Approximate values from a learned model for possibly hypothetical materials (not simulated directly)

Calculations on Cu6InNiSr4 (No. 166) with ML-PBEsol yield an electron-phonon resistivity at 300 K of 29.7 μΩ cm. Calculations on a vanadium-on-Ra substitution in CuO6Ra2Te (No. 139) with ML-HSE06 (remark: further charges may be stable) yield a charge-state transition level (0/1+) referenced to the VBM of 1.81 eV. With ML-r2SCAN, we obtain for CrIrRhV (No. 47) an estimated electronic band gap of 0.00 eV. Calculations on CaCuGdS3 (No. 63) with ML-r2SCAN yield an electron effective mass m* of 0.82 m_0. Calculations on As14Cu3Fe14Ni8Ru7 (No. 36) with ML-r2SCAN yield an estimated electronic band gap of 0.00 eV. Calculations on a-Zr–Y–Ta–O (16.8 at.% Zr, 14.4 at.% Y, 3.9 at.% Ta and 64.9 at.% O) with ML-r2SCAN (remark: a learned potential made the glass) yield a static dielectric constant of 21.8. With ML-r2SCAN+rVV10, we obtain for a-B–Si–P–O (32.5 at.% B, 5.8 at.% Si, 0.39 at.% P and 61.32 at.% O) (remark: a learned potential made the glass) a ΔE_form of -2.61 eV per atom. Calculations on the interchange of one Si atom and one Sb atom in Rb2Sb2Si (No. 72) (charge: 0) with ML-r2SCAN yield a formation energy of a pair of neighbouring anti-site defects of 1.73 eV. Calculations on a-P–Ta–Ge–O (14.5 at.% P, 11.9 at.% Ta, 2.6 at.% Ge and 71.1 at.% O) with ML-r2SCAN+rVV10 (remark: a learned potential made the glass) yield a ΔE_form of -2.56 eV per atom. Calculations on GdHO2 (No. 62) with ML-r2SCAN yield a r2SCAN-BTE orientationally averaged lattice thermal conductivity at 300 K in the isotopically pure limit of 7.2 W m⁻¹ K⁻¹. Calculations on vacancy-mediated O self-diffusion in Ca2O4Ti (No. 142) (ion charge: -2, path: the easiest) with ML-HSE06 on a learned potential's paths yield a migration barrier E_m of 0.52 eV. With an ML model of a dielectric-dependent hybrid+SOC, we obtain for β-Al1.5In0.5O3/β-Al0.25In0.25Ga1.5O3 on β-In0.25Ga1.75O3(−201) (remark: this method failed a lab check) a conduction band step from the first layer to the second layer of -0.90 eV. With ML-r2SCAN+rVV10 with HSE06 band edges, we obtain for monolayer MoSi2N4 on NbN(100) (remark: this method failed a lab check) a φ_Bn of -0.15 eV. Calculations on the (001) facet of Ba2BiO5Sc (No. 36) with ML-r2SCAN+rVV10 yield a VBM depth below vacuum of 4.19 eV. Calculations on BaSnO3/LaAlxSc1−xO3 (x = 0.25) on BiInO3(001) with an ML model of a dielectric-dependent hybrid+SOC (remark: this method failed a lab check) yield a valence band step from the second layer to the first layer of -0.56 eV. Calculations on Ho6NpO12 (R-3) with an ML model of an optimally tuned hybrid with spin-orbit coupling (remark: 4f levels left out) yield an estimated electronic band gap of 4.50 eV. Calculations on a-SiN:H (21 at.% Si, 77 at.% N and 2 at.% H, density 2.821 g/cm³) with ML-r2SCAN+rVV10 (remark: a learned potential made the glass) yield a Young's modulus E of 278 GPa. Calculations on ClRb (No. 225) with ML-r2SCAN0 yield an electronic dielectric constant of 2.21. Calculations on GdIn2 (No. 191) with ML-r2SCAN yield a bare plasma frequency ω_pl of 4.36 eV. With ML-r2SCAN, we obtain for AuHfIn (No. 189) a bulk modulus B_0 of 130 GPa. Calculations on Fm-3m LaTe(100) on Pnnm Pd2B(010) with ML-r2SCAN+rVV10 (remark: this method failed a lab check) yield a work of separation of 1.91 J m⁻². Calculations on AlPt5 (No. 65) with ML-r2SCAN yield a bare plasma frequency ω_pl of 4.73 eV. With ML-r2SCAN, we obtain for a neutral Hf vacancy in Sc3Hf2Zr (P21/m) (Hf-rich) an E_f of 2.23 eV. Calculations on AlAs1−xSbx (x = 0.5625)/In0.125Al0.8125Ga0.0625As0.4375Sb0.5625 on InP(001) with ML-HSE06+SOC (remark: this method failed a lab check) yield a conduction band step from the first layer to the second layer of 0.07 eV. With ML-r2SCAN, we obtain for the (001) surface of In4SnO8 (C2/m) a VBM depth below vacuum of 6.96 eV. Calculations on the (0001) facet of C3Fe2Nb2 (No. 166) with ML-r2SCAN yield a work function Φ of 4.27 eV. Calculations on a film of K(110) on Sr2TiO4(001) (K2NiF4 type) with ML-r2SCAN+rVV10 (remark: this method failed a lab check) yield a work of separation of 0.37 J m⁻². Calculations on interstitial Li in Bi2Te2Se (R-3m) with an ML model of the study of a defect (r2SCAN+rVV10, against HSE06's band edges) (remark: further charges may be stable) yield a defect formation energy (DFE) with E_F at the center of the band gap, under defect-favoring growth conditions of 0.19 eV. Calculations on CaPdRh (No. 131) with ML-r2SCAN yield a ΔE_f of -0.47 eV per atom. Calculations on the (001) facet of COSc (No. 12) (from the bulk band edges) with ML-r2SCAN yield a VBM depth below vacuum of 6.66 eV. Calculations on Fd-3m Ca2Nb2O7(110) on F-43m SiC(110) with ML-r2SCAN+rVV10 with HSE06 band edges yield a valence band step from the substrate to the film of -0.85 eV. With ML-r2SCAN with hybrid band edges, we obtain for the GaAs–a-Mg0.7B0.3O1.15 interface (remark: a learned potential made the glass; this method failed a lab check) a conduction band step from the semiconductor to the insulator of 2.35 eV.